Estimates, from a fitted model

# ML-estimated room-temperature thermal conductivity [W/(m K)]; ML-estimated linear expansion coefficient [×10⁻⁶ K⁻¹]; ML-estimated isotropic shear modulus [GPa]; ML-estimated formation enthalpy [eV atom⁻¹]
Hg0.23Zn0.77Te | 1.81, 7.6, 21.0, -0.48
TmLi3I6 | 0.53, 40.2, 8.8, -1.48
Co2Na3BP4 | 3.27, 19.3, 24.5, -0.50
TiRb2Se3 | 0.80, 26.4, 10.2, -1.40
Si2B2O7 | 8.4, 9.8, 61, -2.92
Ni4AuFe | 52, 12.6, 67, -0.05
MnTeSe3 | 1.20, 17.7, 19.0, -0.36
Cd0.67Zn0.33Te | 2.50, 6.7, 16.7, -0.53
Ca0.3Ba0.7O | 1.79, 15.3, 43.2, -2.98
K2V12As7 | 4.84, 15.4, 50, -0.56
Pr2S2O | 2.09, 11.4, 39.0, -2.96
Ca3As2 | 2.84, 16.1, 24.8, -1.28
Sb2Se | 1.25, 15.9, 21.5, -0.15